Values estimated by a neural network for possibly hypothetical materials.

SrHo₂ZrAg₂GeS₉ [C2/c] by ML-r²SCAN, without spin-orbit coupling, over all directions → electron band mass 1.0 m₀
Ga3Cu2As3Ru2O17 [Cmce] by ML-r2SCAN → electron band mass 7 m₀
Li6AsBr3 [P21/c] by ML-r2SCAN → electron band mass 0.4 m₀
Cs₂SiSe₃ [C2/m] by ML-r²SCAN+rVV10 → electron band mass 1.3 m₀
C₁₁H₁₃BrN₂O₅S [P-1] by ML-r²SCAN+rVV10 → electron band mass 8 m₀
MgSeO4 [Cmce] by ML-r2SCAN → electron band mass 0.5 m₀
Na₂CeCu₂Se₄ [C2/m] by ML-r²SCAN+rVV10 → electron band mass 26 m₀
Rb2SnI3Cl [Immm] by ML-r²SCAN+rVV10 → electron band mass 0.23 m₀
RaTiO₃ [P3] by ML-r2SCAN → electron band mass 3 m₀
Mn₃Ga₁₀Cu₂Br₂₀F₂₀ [R3m] by ML-r²SCAN+U+rVV10 → electron band mass 8 m₀
RaCuInNbO6 [F-43m] by ML-HSE06 with spin-orbit coupling where it matters, over all directions → electron band mass 4 m₀
NaLaSe₂ [I4₁/amd] by ML-r2SCAN → electron band mass 0.6 m₀
RbSb₄F₁₃ [Pm] by ML-r2SCAN → electron band mass 1.8 m₀
RbGdSe2 [R-3m] by ML-r²SCAN+rVV10 → electron band mass 0.6 m₀
Tl4CeY3Se8 [R-3m] by ML-r²SCAN+rVV10 → electron band mass 2.6 m₀
Ba₃Cd₄Hg₂S₉ [C2/c] by ML-r2SCAN → electron band mass 0.3 m₀
Sr(OH)Br [Pnma] by ML-r2SCAN → electron band mass 0.4 m₀
BaRaCeTiO₆ [P-1] by ML-r2SCAN → electron band mass 28 m₀
NaCaMnH6 [F-43m] by ML-r2SCAN → electron band mass 4 m₀
BaHScSe3 [P21/m] by ML-r²SCAN+rVV10 → electron band mass 0.6 m₀
Pr₅Mn₂Cl₉ [P-1] by ML-r2SCAN → electron band mass 4 m₀
Ba₂Ca₂BiSbS [I4mm] by ML-HSE06+SOC → electron band mass 0.23 m₀
Nd₃Si₂O₈Br [C2/c] by ML-r2SCAN → electron band mass 1.1 m₀
BaSO₃ [Pm] by ML-r2SCAN → electron band mass 2.0 m₀